La3AgIn2Se8 (space group Cmc21) by ML-r2SCAN+rVV10 => shear modulus 20.8 GPa